# Output of a DFT surrogate for possibly hypothetical materials (not first-principles results)

compound, symmetry, case, theory, remark, result
In₅AgSe₈, No. 111, "hydrogen in an interstitial position (Hᵢ), in the growth that favours it most", ML-r2SCAN+rVV10 with HSE06 band edges, further charges may be stable, defect formation energy at mid-gap 0.85 eV
Mg4ZnS5, I-4m2, Zn on S's site, ML-DD-RSH-CAM, further charges may be stable, (0/−) CTL above the VBM 4.54 eV
amorphous Mg47Si41Fe12 oxide, -, -, ML-r2SCAN+rVV10, a learned potential made the glass, formation energy -2.90 eV/atom
Co(0001) on HfO2(100) (polar orthorhombic hafnia structure), -, -, ML-r2SCAN+rVV10, this method failed a lab check, work of separation W_sep 1.45 J m⁻²